Estimates, from a fitted model

compound | ML-estimated Debye temperature [kelvin]
BaBi$_2$NiO$_5$ (#71): 250
Ti0.943Zr0.057N0.97O0.01 (Fm-3m): 821
NdSbMn: 245
Tl$_2$Ni$_3$: 231
LaFeAsO$_{0.93}$F$_{0.07}$: 316
Ti$_7$N$_4$: 611
NiBe$_5$: 883
Tm$_{0.84}$Dy$_{0.16}$Al$_2$: 385
B3TmV: 687
EuIn3Pb: 140
Be13Pr: 890
Dy3I: 166
Ba$_2$Cu$_2$Ni(SiO)$_2$: 305
CsPd2Se2: 135
HgSb: 140
Mo$_4$Ga$_{20.25}$S$_{0.75}$: 276
TaRhGa: 282
AsCPt5: 203
V$_{0.2}$Te$_{0.8}$: 156
Au$_{0.16}$Pd$_{0.84}$Te$_2$: 207
Nb$_{1.47}$Mn$_{1.53}$: 428
FeH$_2$: 640
Ce2RhAl8: 383
Nb$_2$Ir$_3$Ge$_2$: 271
Al$_4$Rh: 458
Sr$_3$P$_2$: 264
Pb$_{0.9}$Sn$_{0.29}$Se$_{0.71}$Te$_{0.1}$: 163
CeIn$_2$Ge$_2$ (#164): 210
Rb2NaSc0.94Cr0.06F6: 355
Co$_2$Al$_8$Ni (#123): 556
Ba$_2$PdSeO$_6$: 297
La$_2$InPt$_9$: 253